This document contains no calculations or measurements, only machine-learned estimates of what each named method would give. Some random noise has been added.

With estimated r2SCAN+rVV10, the relaxed film-substrate work of separation for AgMg(110)/In2O3(110) (bixbyite structure) with B at a dose of 9.0e14 cm^-2 between film and substrate (remark: this method failed a lab check: a work of adhesion's change between two substrates) is 1.3 J/m2.
For a vacancy on the O sublattice in cuprite Cu2O after capturing Zn at an interstitial site (remark: all defects neutral), the estimated HSE06 defect-defect binding energy is about 1.7 eV.
Modelling Al at an interstitial site next to interstitial S in MgO (Fm-3m) with estimated HSE06, one finds that the pair dissociation energy (energy needed to split the neutral pair into isolated neutral defects) is 7.4 eV.
Here the binding energy (energy released when two neutral defects form a neutral pair) for a single Ta atom replacing Te and a single Ag adatom in adjacent positions in the monolayer MoTe2 lattice is given by estimated HSE06 as 2.1 eV.
With exchange and correlation described by estimated HSE06, the pair binding energy for the Ag adatom and an extra Al atom on the monolayer side by side in monolayer WS2 (remark: all defects neutral) is about 1.45 eV.
In estimated r2SCAN, the separation energy per unit area (after relaxation, impurity kept on the side that minimizes the energy) associated with the Ag(111)/Mo5Si3(101) (W5Si3 structure) interface with an amount of Cl equivalent to 2/3 ML (remark: not checked against measurements) is 0.56 J/m2.
Density functional theory with estimated HSE06 puts the pair binding strength (energy by which the neutral pair lies below its separate neutral constituents) for the 1NN complex of a single Cr interstitial with the N interstitial in SiGe at about 1.91 eV.
Applied to an interface between amorphous Al2Ti2O7 and Si(001) containing one C atom in an interstitial position (remark: an idealized interface; a learned potential made the glass), estimated r2SCAN gives the dopant segregation energy (positive if the dopant prefers the semiconductor interior to every interface site) as about -1.1 eV.
The estimated r2SCAN prediction for the relaxed film-substrate work of separation of the Al(001)/rutile-type TiO2(110) interface after the addition of 2/3 ML of O (remark: not checked against measurements) is 1.92 J/m2.
Note that the estimated r2SCAN+rVV10 film-substrate work of separation (including relaxation, with the impurity remaining on the surface where it is more stable) for an interface holding N at a dose of 1.3e15 cm^-2 between NiAl(110) and WSi-ended W5Si3-type W5Si3(110) (remark: this method has passed no lab check, and failed one on pairs that react) is about 1.9 J/m².
The segregation energy per dopant atom for Se substituting for Si at an interface site in the HfGe/Si(111) stack (remark: an idealized interface), according to estimated r2SCAN, is -2.25 eV.
Density functional theory with estimated HSE06 puts the pair binding energy for the Cr interstitial and a single Mn interstitial in adjacent positions in the SiGe, ordered as zinc blende (the real alloy is random) lattice (remark: all defects neutral) at 1.1 eV.
